Estimates for ideal, clean interfaces

Q: What does estimated r²SCAN+rVV10 give for YB2(11-20) on top of Y2BiO2(103)?
A: The work of separation is 1.69 J/m2.

Task: estimate the estimated r²SCAN+rVV10 result for Pd(100) on top of Zr3Te(110).
Answer: work of separation 5.23 J/m2

Q: What does estimated r²SCAN+rVV10 give for NbB(010) on top of Nb5Ge3(110)?
A: The work of separation is 4.4 J/m2.

Task: estimate the estimated r²SCAN+rVV10 result for NbSe2(0001) on top of Rb2PtCl6(111) (remark: this method failed a lab check: work of separation).
Answer: work of separation 0.27 J/m2

Q: What does estimated r²SCAN+rVV10 give for Fm-3m Cu(100) on Pbcn CaNb2O6(100) (remark: this method failed a lab check: work of separation)?
A: The work of separation is 0.39 J/m2.

Task: estimate the estimated r²SCAN+rVV10 result for the ZrC(110) (rock salt structure)/V(110) interface (remark: this method has passed no lab check, and failed one on pairs that react).
Answer: work of separation 4.99 J/m2

Task: estimate the estimated r²SCAN+rVV10 result for V3B2(110) on top of AlF3(11-20) (remark: this method failed a lab check: work of separation).
Answer: work of separation 1.25 J/m2

Task: estimate the estimated r²SCAN+rVV10 result for Si(100) on top of SiS2(010).
Answer: work of separation 0.26 J/m2